Estimates, from a fitted model

For each compound: ML-estimated Debye θ [K]; ML-estimated nanoindentation hardness [gigapascals]; ML-estimated heat conductivity [W m⁻¹ K⁻¹]; ML-estimated melting point [K]; ML-estimated volume per atom [Å^3]
As<sub>12</sub>In<sub>4</sub>La is 230 3.5 1.21 1033 24
B<sub>4</sub>MoYb<sub>2</sub> is 430 14 9.4 2079 12.2
CeSi<sub>3</sub> is 410 4.5 18.0 1719 18.3
Ti<sub>0.8</sub>Hf<sub>0.2</sub>C is 780 28 34.0 3358 11.0
CeTaNbV [Im-3m] is 180 3.1 11.9 1564 20
Al<sub>0.164</sub>Ge<sub>0.832</sub>Ni<sub>0.6008</sub>Co<sub>2.4032</sub> is 400 6.4 10.3 1325 11.7
PtSrV<sub>2</sub> is 250 4.4 5.6 1599 20
hexagonal BiCd [No. 194] is 120 0.72 11.1 446 30
Nb3AlTc2 is 370 7.8 20.8 2051 16.2
PrCoC$_2$ [Amm2] is 450 10 5.7 1891 13.3
orthorhombic Mg<sub>0.9</sub>Sr<sub>0.1</sub>Al<sub>2</sub>Cu [No. 63] is 440 5.6 57 1023 17.0
Mg<sub>0.9</sub>O<sub>0.1</sub>Ti is 420 1.8 17.8 1355 18.6
Pd<sub>9</sub>YZn<sub>2</sub> is 300 3.5 42.9 1581 15.4
Pd<sub>0.97</sub>Ni<sub>0.03</sub> is 280 0.78 68 1715 14.8
TbTiZr is 230 1.7 10.1 1542 24
Fe<sub>0.92</sub>Co<sub>0.08</sub>Sb<sub>2</sub>S<sub>4</sub> is 240 1.4 1.38 914 22
Pt2Rh15S15 is 340 6.5 7.6 1477 15.6
HF<sub>0.01</sub>Br<sub>0.99</sub> is 140 0.36 1.72 186 23
Mn0.88Ni2.01Sb0.95As0.05 is 230 2.8 15.9 1313 13.7
Sr5Mn11Sn8 is 250 3.0 2.72 1322 23
Si7Ta3 is 560 14 23.3 2221 14.4
CeTl$_9$Cu$_2$ is 120 1.1 15.6 717 25
cubic Li<sub>2</sub>PtSb [No. 216] is 260 2.2 36.7 1356 15.3
PtSb<sub>2</sub>Sr is 220 3.2 11.0 1418 26
Na<sub>1.31</sub>Al<sub>0.98</sub>Si<sub>0.69</sub>Ga<sub>0.014</sub> is 350 2.6 2.01 894 23
NbNi2Gd is 230 4.0 13.5 1419 16.7
AlCu<sub>2</sub>Hf is 310 4.8 41.0 1562 14.7
Al<sub>6</sub>PTi<sub>10</sub> is 490 8.0 5.0 1799 16.3
Rh<sub>0.71</sub>Ru<sub>0.29</sub> is 500 1.7 114 2086 13.6
AsNdRuSe is 290 4.5 5.4 1742 21
AgNSr is 270 3.0 2.66 1286 19.7
AuOP is 200 4.5 3.80 938 17.2